A fitted model's guesses for known or invented materials (not first-principles results)

Pt (#194), dilute Sn solute; ML-r²SCAN; enthalpy of solution from the pure element -1.3 eV
Al15Sr4Ge13N35 (#156); ML-r²SCAN; shear modulus G 104 GPa
Ni4Cd2Ti3O12 (#8); ML-r2SCAN+rVV10; effective hole mass 3.2 mₑ
CaCl2 (R-3m); ML-r2SCAN+rVV10 (remark: without LO-TO splitting); highest phonon wavenumber at q = 0 (without LO–TO splitting) 270 cm-1